Neural-network predictions (not simulated directly)

Calculations on Mg2Ti3ZnO9 (P6_3/mcm) with ML-DFT-r2SCAN yield a static dielectric constant of 26.1. With ML-r2SCAN+rVV10, we obtain for amorphous Al63Hf32Sr3Y2 oxide (remark: a learned potential made the glass) a density of 5.69 g/cm³. Calculations on Y7AlP8 (F-43m) with ML-r2SCAN+rVV10 yield a mean linear thermal expansion at 300 K of 7.5 ppm/K. With ML-HSE06+SOC, we obtain for the Ga0.25Al0.75P/Ga0.875Al0.125As heterojunction on GaAs(001) (remark: this method failed a lab check) a hole barrier from the first layer into the second of -0.69 eV. With ML-DFT-r2SCAN, we obtain for the (0001) surface of Li2MgGa2 (R-3m) a surface energy of 0.54 J/m². With ML-DFT-r2SCAN, we obtain for K9RuSe3I3Br2 (R3) (remark: without LO-TO splitting) a highest zone-center phonon frequency of 193 cm⁻¹. Calculations on CaCu2GeSe4 (I-42m) with ML-GW (G0W0 from r2SCAN) yield an estimated band gap of 1.30 eV. With ML-DFT-r2SCAN, we obtain for a HfPt/a-HfO2 gate stack, with 7 interfacial O atoms per nm² (remark: a learned potential made the glass; this method failed a lab check) an effective work function of 3.99 eV. With ML-r2SCAN+rVV10, we obtain for the (110) surface of AgGaCl4 (P2_12_12_1) an ionization potential of 7.36 eV. With ML-DFT-r2SCAN, we obtain for BiSc(BS3)2 (R-3) a static dielectric constant of 20.6. With ML-DFT-r2SCAN, we obtain for amorphous Si78V16Y6 oxide (remark: a learned potential made the glass) a formation energy of -2.91 eV/atom. With ML-DFT-r2SCAN, we obtain for FePdIn (Cmcm) a formation energy of -0.20 eV per atom. With ML-DFT-r2SCAN, we obtain for a Ni3Ru/a-SiO2 gate stack (remark: a learned potential made the glass; this method failed a lab check) an effective work function of 4.33 eV. Calculations on K2Pd3Se4 (Fddd) with ML-DFT-HSE06 yield an electronic permittivity of 7.04. Calculations on a dilute Y solute in Sb (R-3m) with ML-r2SCAN+rVV10 yield a heat of solution from its element of -1.10 eV. Calculations on Yb3IrC4 (C2/m) with ML-r2SCAN+rVV10 yield a shear modulus of 47.5 GPa. With ML-r2SCAN+rVV10, we obtain for amorphous S84Sr16 oxynitride with 55% N (remark: a learned potential made the glass) a Young's modulus of 55 GPa. Calculations on YMg11Pt (C2/m) with ML-DFT-r2SCAN yield a formation energy of -0.20 eV per atom. Calculations on Ti4Pt3 (P-1) with ML-DFT-r2SCAN yield a plasma frequency of 2.48 eV. With an ML model of the study of adsorption in HSE06+D4 (starting from r2SCAN's structures), we obtain for the (103) surface of TaRh6In5 (P4/mmm) an adsorption energy of O by HSE06+D4 of -1.18 eV. Calculations on a-Al18.1Ge10Zr5.2La3.7O63 with ML-r2SCAN+rVV10 (remark: a learned potential made the glass) yield a density of 4.29 g/cm³. Calculations on the Fm-3m KF (100)/P2_1/c La2SiO5 (10-1) interface with ML-r2SCAN+rVV10 with HSE06 band edges yield a valence offset (film less substrate) of -2.44 eV. With ML-r2SCAN with HSE06 band edges, we obtain for a vacancy on the arsenic sublattice in ordered GaAs0.875P0.125 (P1) (at the defect's most favorable μ limit) (remark: further charges may be stable) a formation energy with Fermi level in mid gap of 2.57 eV. Calculations on Mn2VO9 (P2_1) with ML-r2SCAN+U+rVV10 yield a hole mass of 8.9 m_e.